Bi3LaSe6 (space group #11)
functional: ML-r2SCAN+rVV10
directionally averaged lattice thermal conductivity κ_l at room temperature for a monoisotopic composition (Peierls–Boltzmann equation, r2SCAN): 0.96 W/mK

MnPdPtZn (space group #25)
functional: ML-r2SCAN
bulk modulus B_0: 166 GPa

amorphous Si76Nb24 at 2.487 g/cm³
functional: ML-r2SCAN+rVV10
remark: a learned potential made the glass
elastic modulus (E): 142 GPa

Cd2TeSe (space group I-42d), Cr on Cd's site, in the growth that favours it most
functional: ML-r2SCAN+rVV10 with HSE06 band edges
remark: further charges may be stable
defect formation enthalpy with the Fermi energy at midgap: 0.98 eV

a-Si–Ti–Ta–O–N (17.5 at.% Si, 13.8 at.% Ti, 5.1 at.% Ta, 40.1 at.% O and 23.5 at.% N)
functional: ML-r2SCAN
remark: a learned potential made the glass
energy of formation: -2.18 eV atom⁻¹

I4mm Pb2ZrTiO6(110) [perovskite (100)] on C2/c Ta2O5(100)
functional: ML-r2SCAN+rVV10
remark: this method failed a lab check
ideal work of separation: 2.01 J/m^2

Ca3MnN3 (space group R-3)
functional: ML-r2SCAN
resistivity ρ at 300 K: 112 μΩ cm

P63/mmc C(0001) on P-4m2 B3Ge(110) [diamond structure (100)]
functional: ML-r2SCAN+rVV10
remark: this method failed a lab check
ideal work of separation: 0.33 J/m^2